crystal, symmetry, case, functional, remark, result
cubic Ni5Se8, #216, -, ML-r2SCAN meta-GGA, -, bulk modulus 71 GPa
monoclinic Bi2TaO6, #7, "bismuth–tantalum anti-site defect pair, charge: 0", ML-r2SCAN meta-GGA, -, energy to exchange two nearby atoms 0.96 eV
hexagonal Pt2InBi, #187, -, ML-r2SCAN+rVV10, -, estimated band gap 0.00 eV
junction between SrZr0.75Sn0.25O3 and YScO3 on LaScO3(001), -, -, an ML model of a dielectric-dependent hybrid with spin–orbit coupling, this method failed a lab check, hole barrier from the first layer into the second -0.73 eV
monoclinic Si2TaO6, #7, -, ML-r2SCAN meta-GGA, -, formation energy -2.93 eV per atom
junction between GaAs and InAs on InP(110), -, -, ML-HSE06 with spin–orbit coupling, this method failed a lab check, electron barrier from the first layer into the second -0.13 eV
orthorhombic Ca2AgZn, #38, -, ML-r2SCAN meta-GGA, -, shear modulus 14.6 GPa
Li4SrGe3O9, Ama2, -, ML-HSE06 hybrid DFT, -, electronic permittivity 2.80
HoZnPO, P63mc, (10-12) surface, ML-r2SCAN meta-GGA, 4f levels left out, ionization potential 4.25 eV
monoclinic CsRb4VCuS5, #5, -, ML-r2SCAN+rVV10, -, mean electron effective mass 9.1 electron masses
orthorhombic HgInAlO4, #74, -, ML-r2SCAN+rVV10, -, mean lattice thermal conductivity with one isotope of each element at 300 K by the Boltzmann equation in r2SCAN 4.4 W/(m K)
S solute in Pd at 900 K, -, -, ML-r2SCAN meta-GGA, -, free energy of segregation to grain boundaries -1.02 eV
amorphous Sc0.8Sm0.2O1.5 on Si, -, -, ML-r2SCAN with hybrid band edges, a learned potential made the glass; this method failed a lab check; 4f levels left out, electron barrier 1.64 eV
orthorhombic Nb3Al3Cu2Pb2, #65, (511) face, ML-r2SCAN meta-GGA, -, surface energy 1.16 J/m²
CsTl4Cl5, Immm, -, ML-r2SCAN+rVV10, -, mean electron effective mass 0.55 electron masses
InScO3, C2/c, -, ML-r2SCAN meta-GGA, -, estimated band gap 3.29 eV